Surrogate-model predictions

hafnia (Pca2_1), tungsten–cobalt complex (W_Hf–Co_i) | surrogate HSE06 | binding energy (positive if they attract) (Fermi level at mid-gap): 0.29 eV
3C-silicon carbide (F-43m), phosphorus–palladium complex (P_Si–Pd_Si) | ML-HSE06 | binding energy (positive if they attract) (P_Si(+1) + Pd_Si(-1) → P_Si–Pd_Si(0)): 0.53 eV
silicon-I, silver–gold complex (Ag_Si–Au_Si) | ML-estimated HSE06 | binding energy (positive if they attract) (Ag_Si(0) + Au_Si(-1) → Ag_Si–Au_Si(-1)): 1.71 eV
monoclinic ZrO2 (P21/c), Si on Zr's site next to W on Zr's site | ML-estimated HSE06 | binding energy (positive if they attract) (Fermi level at mid-gap): 0.68 eV
wurtzite GaN (P63mc), La on Ga's site next to interstitial Be | ML-estimated HSE06 (remark: shallow levels aren't counted) | transition level above valence band (+1/0): 3.19 eV
2H-aluminum nitride, antimony–vacancy complex (Sb_Al–V_N) | ML-estimated HSE06 | binding energy (positive if they attract) (Sb_Al(+2) + v_N(+1) → Sb_Al–v_N(+3)): -0.04 eV
α-aluminum oxide (R-3c), cadmium–nitrogen complex (Cd_Al–N_i) | surrogate HSE06 (remark: shallow levels aren't counted) | transition level above valence band (0/-1): 3.36 eV